Machine-learning estimates, not calculations

## cubic CoAl(110) on a L12 HfIr$_3$(111) substrate
ML-predicted r2SCAN+rVV10 results
work of separation: 4.75 J m⁻²

## R-3m Bi(0001) on Im-3m V(110)
ML-predicted r2SCAN+rVV10 results
work of separation: 1.54 J m⁻²

## tetragonal Ni$_3$P(100) on a rutile RuO$_2$(110) substrate
ML-predicted r2SCAN+rVV10 results
work of separation: 2.38 J m⁻²

## tetragonal NbAs(103) on a hexagonal MgTe(10-10) substrate
ML-predicted r2SCAN+rVV10 results
remark: this method failed a lab check: work of separation
work of separation: 0.66 J m⁻²

## orthorhombic Ta$_5$B$_6$(010) on a cubic TbNiSb(110) substrate
ML-predicted r2SCAN+rVV10 results
remark: this method failed a lab check: work of separation
work of separation: 3.19 J m⁻²

## R-3c LaAlO3(10-14) on I-42d CuBSe2(101)
ML-predicted r2SCAN+rVV10 results
work of separation: 1.09 J m⁻²

## bcc V(111) on a hexagonal ZnS(10-10) [4H polytype] substrate
ML-predicted r2SCAN+rVV10 results
remark: this method failed a lab check: work of separation
work of separation: 2.47 J m⁻²

## orthorhombic LaInO$_3$(001) on an orthorhombic BaZnF$_4$(010) substrate
ML-predicted r2SCAN+rVV10 results
work of separation: 1.09 J m⁻²

## tetragonal W$_2$B(101) on a tetragonal AgInSe$_2$(110) substrate
ML-predicted r2SCAN+rVV10 results
remark: this method failed a lab check: work of separation
work of separation: 2.39 J m⁻²

## orthorhombic GeF$_2$(100) on a monoclinic TaON(100) substrate
ML-predicted r2SCAN+rVV10 results
work of separation: 0.84 J m⁻²

## P63/m Nb3S4(11-20) on Pm-3m MgAg(100)
ML-predicted r2SCAN+rVV10 results
work of separation: 1.24 J m⁻²

## rhombohedral NiS(10-11) on a trigonal ZrS$_2$(0001) substrate
ML-predicted r2SCAN+rVV10 results
remark: this method failed a lab check: work of separation
work of separation: 0.28 J m⁻²